Surrogate-model predictions

Within ML-estimated HSE06, an As_Ce substitution next to C in place of one O atom in fluorite CeO2 (remark: shallow levels aren't counted) is found to have a +1/-1 transition level relative to the CBM (downward) of 0.89 eV.
Within ML-predicted HSE06, Al substituting for Si paired with a Ga atom occupying a Si site in silicon (remark: shallow levels aren't counted) is found to have a transition level below conduction band (0/-1) of 0.73 eV.
A single Mn interstitial adjacent to a vacancy left by a missing O atom in anatase TiO2 in I41/amd was studied in ML-predicted HSE06 (remark: shallow levels aren't counted), where its +6/+5 thermodynamic level below the CBM equals 2.12 eV.
A complex of a F_i interstitial and a Fe_i interstitial in monoclinic HfO2 was studied in estimated HSE06 (remark: shallow levels aren't counted), where its depth of the +1/0 level below the CBM equals 2.99 eV.
Substitutional Ta on the In sublattice paired with Ta replacing an In atom in In0.5Ga0.5As, with In and Ga in alternate (001) planes (the real alloy is mostly random) was studied in ML-HSE06 (remark: shallow levels aren't counted), where its +2/+1 thermodynamic level below the CBM equals 0.2 eV.
Within estimated HSE06, N on the Si sublattice next to the Li interstitial in 3C-SiC in F-43m (remark: shallow levels aren't counted) is found to have a transition level below conduction band (+2/+1) of 1.05 eV.
The Sr_Y-H_i complex in bixbyite Y2O3 was studied in ML-predicted HSE06 (remark: shallow levels aren't counted), where its transition level below conduction band (0/-2) equals 1.84 eV.
Cl substituting for O paired with interstitial Na in monoclinic ZrO2 was studied in surrogate HSE06 (remark: shallow levels aren't counted), where its transition level below conduction band (+2/+1) equals 0.53 eV.
Within estimated HSE06, a Ba_Zr substitution next to Sc substituting for Si in zircon (ZrSiO4) (remark: shallow levels aren't counted) is found to have a transition level below conduction band (-2/-3) of 4.45 eV.
O on Sb's site next to Sc on Ga's site in zinc-blende GaSb was studied in ML-estimated HSE06 (remark: shallow levels aren't counted), where its 0/-1 transition level relative to the CBM (downward) equals 0.39 eV.
The As_S-N_i complex in 2H-WS2 in P63/mmc was studied in estimated HSE06 (remark: shallow levels aren't counted), where its charge transition level (0/-1) below the conduction band minimum equals 0.2 eV.
Within ML-HSE06, Pt occupying one Ge site next to C on the Si sublattice in zinc-blende SiGe in F-43m (an ordered alloy) (remark: shallow levels aren't counted) is found to have a charge transition level (0/-1) below the conduction band minimum of 0.39 eV.
The Mn interstitial adjacent to Si at a site normally held by La in hexagonal La2O3 was studied in ML-predicted HSE06 (remark: shallow levels aren't counted), where its transition level below conduction band (+2/+1) equals 1.8 eV.
Within estimated HSE06, a complex of Sr occupying one Ca site and the Mg-on-Ca substitution at nearest-neighbour separation in fluorite CaF2 (remark: shallow levels aren't counted) is found to have a +1/0 level below the conduction band minimum of 8.49 eV.
Within estimated HSE06, C on the Ga site next to a F_N substitution in wurtzite GaN (remark: shallow levels aren't counted) is found to have a CBM-referenced depth of ε(+3/+1) of 1.22 eV.